Neural-network predictions (not simulated directly).

Task: estimate the ML-r²SCAN shifted to the HSE06 gap result for Tl5Mg2Ca2RbF14 in R32.
Answer: direct absorption at 589 nm 0 per μm

Q: What does ML-r²SCAN shifted to the HSE06 gap give for AcPuO5 in C2/c?
A: The direct absorption at 589 nm is 0 per μm.

Task: estimate the ML-r²SCAN+rVV10 shifted to the HSE06 gap result for TlCeFr2I4Cl5 in P2/m.
Answer: direct absorption at 589 nm 6 per μm

Task: estimate the ML-r²SCAN+rVV10 shifted to the HSE06 gap result for CaSbS3 in C2/m.
Answer: direct absorption at 589 nm 16 per μm

Task: estimate the ML-r²SCAN+rVV10 shifted to the HSE06 gap result for Ac2Sr2Se5 in Cmce.
Answer: direct absorption at 589 nm 0 per μm

Task: estimate the ML-r²SCAN+rVV10 shifted to the HSE06 gap result for H4C6N3Cl in Pmn21.
Answer: direct absorption at 589 nm 0 per μm

Task: estimate the ML-r²SCAN+rVV10 shifted to the HSE06 gap result for Pt4V2S13 in P-1.
Answer: direct absorption at 589 nm 22 per μm

Q: What does ML-r²SCAN+rVV10 shifted to the HSE06 gap give for C6H12N10O3 in P-1?
A: The direct absorption at 589 nm is 0 per μm.

Task: estimate the ML-r²SCAN shifted to the HSE06 gap result for MnFrF4 in Immm.
Answer: direct absorption at 589 nm 0 per μm

Q: What does ML-r²SCAN shifted to the HSE06 gap give for V2CaBaO7 in P-1?
A: The direct absorption at 589 nm is 0 per μm.

Q: What does ML-r²SCAN shifted to the HSE06 gap + SOC give for LiAuI4 in I-4?
A: The direct absorption at 589 nm is 38 per μm.

Q: What does ML-r²SCAN+rVV10 shifted to the HSE06 gap give for Cs2AgCuBr4 in Fddd?
A: The direct absorption at 589 nm is 0 per μm.

Q: What does ML-r²SCAN shifted to the HSE06 gap give for In3LaN4 in Cm?
A: The direct absorption at 589 nm is 6 per μm.

Task: estimate the ML-r²SCAN shifted to the HSE06 gap result for ordered Na1.5Cs0.5F3 in P21/c.
Answer: direct absorption at 589 nm 0 per μm

Task: estimate the ML-r²SCAN shifted to the HSE06 gap result for K4UO10As2 in P42/nmc.
Answer: direct absorption at 589 nm 0 per μm

Task: estimate the ML-r²SCAN shifted to the HSE06 gap result for RaSrPt2O6 in I4mm.
Answer: direct absorption at 589 nm 0 per μm

Task: estimate the ML-r²SCAN shifted to the HSE06 gap result for NaYHfS4 in Imma.
Answer: direct absorption at 589 nm 0 per μm

Task: estimate the ML-r²SCAN shifted to the HSE06 gap result for RbCsTeF6 in P3.
Answer: direct absorption at 589 nm 0 per μm

Q: What does ML-r²SCAN+rVV10 shifted to the HSE06 gap give for ZnCuFr2Br6 in I4/mmm?
A: The direct absorption at 589 nm is 12 per μm.

Task: estimate the ML-r²SCAN+rVV10 shifted to the HSE06 gap result for ordered Ba0.5Sr0.5Be2TeO2 in P21/m.
Answer: direct absorption at 589 nm 0 per μm

Q: What does ML-r²SCAN shifted to the HSE06 gap give for Re3KO6F10 in P-1?
A: The direct absorption at 589 nm is 0 per μm.

Task: estimate the ML-r²SCAN shifted to the HSE06 gap result for Mg2Li3BrO6 in Fddd.
Answer: direct absorption at 589 nm 0 per μm

Q: What does ML-r²SCAN+rVV10 shifted to the HSE06 gap give for KSe3 in C2/m?
A: The direct absorption at 589 nm is 20 per μm.

Task: estimate the ML-r²SCAN+rVV10 shifted to the HSE06 gap result for NpLaK2Te4 in P2/m.
Answer: direct absorption at 589 nm 1 per μm

Q: What does ML-r²SCAN+rVV10 shifted to the HSE06 gap give for Pb22H28N2NiO10 in P-1?
A: The direct absorption at 589 nm is 0 per μm.

Task: estimate the ML-r²SCAN shifted to the HSE06 gap result for TlAlCS3 in P21/m.
Answer: direct absorption at 589 nm 0 per μm

Task: estimate the ML-r²SCAN shifted to the HSE06 gap result for TiAlCsO4 in Imm2.
Answer: direct absorption at 589 nm 0 per μm

Q: What does ML-r²SCAN+rVV10 shifted to the HSE06 gap give for ordered Cs0.5K0.5GaBr4 in R-3?
A: The direct absorption at 589 nm is 0 per μm.

Q: What does ML-r²SCAN shifted to the HSE06 gap give for RuPdAg2F8 in P-1?
A: The direct absorption at 589 nm is 0 per μm.

Q: What does ML-r²SCAN shifted to the HSE06 gap + SOC give for TlCaSeBr in R3m?
A: The direct absorption at 589 nm is 0 per μm.

Task: estimate the ML-r²SCAN+rVV10 shifted to the HSE06 gap result for NdKTe4 in P4/nbm.
Answer: direct absorption at 589 nm 12 per μm

Task: estimate the ML-r²SCAN shifted to the HSE06 gap result for Ba2KIO6 in Fm-3m.
Answer: direct absorption at 589 nm 0 per μm